Throughout this document, values are a machine-learned model's estimates of what the named functional would produce, not calculations or measurements. Some random noise has been added.

Result for the complex formed when an extra vanadium atom between lattice sites joins a complex of one vacancy and two As on adjoining lattice sites in silicon (remark: all defects neutral), ML-HSE06 level, interstitial trapping energy: 2.89 eV.
In ML-HSE06, the neutral-pair binding energy associated with a complex of a single La atom replacing W and the La_W substitutional defect at nearest-neighbour separation in monolayer WSe2 is 0.77 eV.
What does ML-HSE06 give for the vacancy-dopant cluster binding energy (amount by which the neutral cluster lies below all its isolated neutral parts) of the Be2PV complex in germanium? about 2.4 eV.
With the ML-r2SCAN functional, the minimum segregation energy (interface minus semiconductor interior, at the most favourable site) for the As_Si substitutional defect at an interface site in the IrO2/Si(111) stack (remark: an idealized interface) works out to -1.2 eV.
